Note: every value here is a machine-learned estimate of the named method's result; none was calculated or measured. Some random noise has been added.

The ML-estimated HSE06 data give the binding energy (energy cost of separating the pair) for neutral pair from neutral constituents for a defect pair of substitutional F and substitutional Nb in diamond-cubic germanium as 1.7 eV.
For the vacancy-centred Al2S2V cluster in Si, we find the ML-estimated HSE06 full dissociation energy (cost of separating the cluster into a vacancy and individual dopants, all neutral) to be about 7.6 eV.
Note that the ML-estimated HSE06 association energy (positive = bound) for neutral defects for Br on Si's site next to Re on Si's site in diamond cubic Si (Fd-3m) is about 1.8 eV.
This section concerns the oxygen-oxygen pair (O$_{\mathrm{i}}$–O$_{\mathrm{Ge}}$) in zinc-blende SiGe (chemically ordered alloy), whose pair binding energy for neutral pair from neutral constituents (energy released on pairing) in ML-estimated HSE06 is 2.41 eV.
With ML-estimated HSE06, the binding energy E_b (energy cost of separating the pair) for neutral pair from neutral constituents for Bi on Ge's site next to Pt on Ge's site in diamond-cubic Ge (Fd-3m) is 1.2 eV.
According to ML-estimated HSE06, the binding energy (positive if they attract) (between neutral defects) for the complex formed by a substitutional molybdenum impurity and a substitutional oxygen impurity in diamond cubic silicon (Fd$\bar{3}$m) equals 2.1 eV.
In the case of a substitutional N dopant next to a substitutional Ti dopant in Ge, the pair binding energy for neutral defects (positive if bound) from ML-estimated HSE06 is about 2.1 eV.
With the ML-estimated HSE06 functional, the interstitial detachment energy (cost of moving the added interstitial far from the cluster, all species neutral) for the complex formed when interstitial Cu joins a vacancy with three P on neighbouring lattice sites in diamond-cubic germanium works out to 3.2 eV.
Q: What is the ML-estimated HSE06 interstitial trapping energy (energy before capture minus energy after, neutral charge states throughout) for one Ag atom in an interstitial position held at a cluster of four N substituted next to a vacancy in Ge? A: 2.9 eV.
For reference, the ML-estimated HSE06 pair binding energy for neutral pair from neutral constituents (positive = bound) for the Bi_Ge-Ca_Ge associate in diamond-cubic germanium (No. 227) is 1.93 eV.
Estimated trap binding energy (last interstitial only, all species neutral, positive if trapped) for a monovacancy with two S substituted in its first shell in diamond cubic Si (Fd-3m) with an extra Na atom between lattice sites attached (ML-estimated HSE06): 2.72 eV.
With ML-estimated HSE06, the complex binding energy (neutral pair from neutral constituents, > 0 is attractive) for a Mo–Cr defect pair ($\mathrm{Mo_{i}}$–$\mathrm{Cr_{i}}$) in germanium is 1.6 eV.
If ML-estimated HSE06 is used for Be on Si's site next to interstitial vanadium in zinc-blende SiGe (F-43m, an ordered alloy), the resulting binding energy for neutral pair from neutral constituents (> 0 is attractive) is 2.0 eV.
In this work, the pairing energy (isolated defects minus complex) for neutral pair from neutral constituents for the Ga_Ge–O_Ge pair in diamond-cubic germanium at the ML-estimated HSE06 level is 0.90 eV.
